Surrogate-model predictions

compound; symmetry; system; theory; remark; result
zinc-blende Si₀.₅Ge₀.₅; -; B–Ru complex (B_Si–Ru_Ge), ordered alloy; estimated HSE; shallow levels aren't counted; (-/0) CTL above the VBM 1.05 eV
ZrN; Fm-3m; Zn migration by the vacancy mechanism, rock-salt, on N's site, paired with a vacancy of N; ML-estimated r²SCAN; -; migration barrier 3.59 eV
4H-SiC; P63mc; Al on Si's site next to interstitial F; surrogate HSE; shallow levels aren't counted; (2-/0) CTL above the VBM 1.59 eV
ordered Hf₀.₅Zr₀.₅O₂; Pc, no. 7; Ge–Sr complex (Ge_Zr–Sr_Hf), ordered alloy; estimated HSE; shallow levels aren't counted; (2-/0) CTL above the VBM 1.45 eV